Surrogate-model predictions

| Crystal | Symmetry | Case | Method | Remark | Result |
|---|---|---|---|---|---|
| 4H-SiC | P63mc | substitutional N on the Si sublattice beside Al on the Si site | ML-HSE06 | shallow levels aren't counted | transition level above valence band (0/-1) 2.4 eV |
| monoclinic HfO2 | P21/c | As_O-Y_Hf complex | ML-predicted HSE06 | shallow levels aren't counted | transition level above valence band (+6/+4) 1.09 eV |